Estimated by a model fitted to DFT

a rhombohedral NaInS₂(101̄4)/cubic ZnSe(110) junction was studied in surrogate r²SCAN+rVV10, where its ideal work of separation equals 0.49 J m-2.
C2/m TaSb2(001) on P63/mmc Er(0001) was studied in surrogate r²SCAN+rVV10, where its ideal work of separation equals 3.27 J m-2.
a TiSi₂(010) (Cmcm)/tetragonal InBi(001) junction was studied in surrogate r²SCAN+rVV10, where its ideal work of separation equals 1.22 J m-2.
Within surrogate r²SCAN+rVV10, P63/mmc InSe(0001) on P4/nmm AgLaOS(001) is found to have an ideal work of separation of 0.59 J m-2.
a Sb(0001) coating on corundum-structured Al₂O₃(112̄0) was studied in surrogate r²SCAN+rVV10 (remark: this method failed a lab check: a work of adhesion's change between two substrates), where its ideal work of separation equals 0.33 J m-2.
Within surrogate r²SCAN+rVV10, a cubic LaPb₃(111)/cubic Mo₃Si(111) junction is found to have an ideal work of separation of 2.55 J m-2.
a monoclinic As₂Te₃(001)/orthorhombic V₂MoO₈(010) junction was studied in surrogate r²SCAN+rVV10, where its ideal work of separation equals 0.62 J m-2.
a cubic TiRu(100)/hexagonal Na₃Sb(101̄0) junction was studied in surrogate r²SCAN+rVV10 (remark: this method failed a lab check: work of separation), where its ideal work of separation equals 1.35 J m-2.
Within surrogate r²SCAN+rVV10, a trigonal SiTe₂(101̄0)/tetragonal TeO₂(110) junction (remark: this method failed a lab check: work of separation) is found to have an ideal work of separation of 0.28 J m-2.
a cubic SrZrO₃(100)/cubic CrN(100) junction was studied in surrogate r²SCAN+rVV10, where its ideal work of separation equals 2.53 J m-2.
P63/mmc WB2(0001) on P63mc CdS(0001)A was studied in surrogate r²SCAN+rVV10 (remark: this method failed a lab check: work of separation), where its ideal work of separation equals 3.37 J m-2.
a fcc Ag(110)/wurtzite CuI(112̄0) junction was studied in surrogate r²SCAN+rVV10 (remark: this method failed a lab check: work of separation), where its ideal work of separation equals 0.73 J m-2.
Within surrogate r²SCAN+rVV10, a half-Heusler LiZnN(110)/cubic PbSe(110) junction is found to have an ideal work of separation of 0.94 J m-2.
a tetragonal BaSrTi₂O₆(100) [perovskite (110)]/SiC(110) (F4̄3m) junction was studied in surrogate r²SCAN+rVV10, where its ideal work of separation equals 3.09 J m-2.
Within surrogate r²SCAN+rVV10, a β-K₂SO₄(001)/cubic BP(100) junction is found to have an ideal work of separation of 0.26 J m-2.
Within surrogate r²SCAN+rVV10, Cmcm ScGe(010) on R-3m NaRhO2(10-14) (remark: this method failed a lab check: work of separation) is found to have an ideal work of separation of 2.32 J m-2.
a tetragonal Cu₂CdSiTe₄(103)/monoclinic AlNbO₄(001) junction was studied in surrogate r²SCAN+rVV10, where its ideal work of separation equals 0.34 J m-2.
Pa-3 PdSb2(100) on Fm-3m HfN(100) was studied in surrogate r²SCAN+rVV10, where its ideal work of separation equals 1.76 J m-2.
Within surrogate r²SCAN+rVV10, P4/mmm BaNb7O9(001) on I4/mcm CuAl2(110) is found to have an ideal work of separation of 1.28 J m-2.
Within surrogate r²SCAN+rVV10, an Ir(001) coating on VSi₂(0001) (remark: this method has passed no lab check, and failed one on pairs that react) is found to have an ideal work of separation of 5.66 J m-2.
Within surrogate r²SCAN+rVV10, Pnma Ru2Si(001) on Pnma Sr2Si(100) (remark: this method failed a lab check: work of separation) is found to have an ideal work of separation of 1.95 J m-2.
Within surrogate r²SCAN+rVV10, a Re(0001) coating on baddeleyite-structured ZrO₂(001) (remark: this method failed a lab check: a work of adhesion's change between two substrates) is found to have an ideal work of separation of 1.68 J m-2.
Within surrogate r²SCAN+rVV10, a rock-salt KH(110)/tetragonal CuInSe₂(110) junction is found to have an ideal work of separation of 1.14 J m-2.
a tetragonal BaCu₂O₂(001)/cubic CdS(100) junction was studied in surrogate r²SCAN+rVV10, where its ideal work of separation equals 1.44 J m-2.
Within surrogate r²SCAN+rVV10, a trigonal HfS₂(0001)/hexagonal K₃Bi(101̄0) junction is found to have an ideal work of separation of 0.51 J m-2.
Within surrogate r²SCAN+rVV10, a monoclinic Pt₃Si(101̄)/cubic YMg(100) junction is found to have an ideal work of separation of 4.26 J m-2.
Within surrogate r²SCAN+rVV10, an orthorhombic Pd₂B(010)/TiSi₂(111) (Fddd) junction is found to have an ideal work of separation of 2.76 J m-2.
a Pb(001) coating on NiSi₂(110) was studied in surrogate r²SCAN+rVV10 (remark: this method has passed no lab check, and failed one on pairs that react), where its ideal work of separation equals 1.12 J m-2.
Within surrogate r²SCAN+rVV10, a cubic SrN₂O₆(111)/cubic SrF₂(111) junction is found to have an ideal work of separation of 0.35 J m-2.
a cubic LaNi₂(100)/tetragonal CaMoO₄(001) junction was studied in surrogate r²SCAN+rVV10 (remark: this method failed a lab check: work of separation), where its ideal work of separation equals 1.61 J m-2.
Within surrogate r²SCAN+rVV10, a fcc Th(100)/tetragonal TiH₂(112) junction is found to have an ideal work of separation of 2.03 J m-2.
Within surrogate r²SCAN+rVV10, an antifluorite Rh₂P(100)/fcc Au(100) junction is found to have an ideal work of separation of 3.28 J m-2.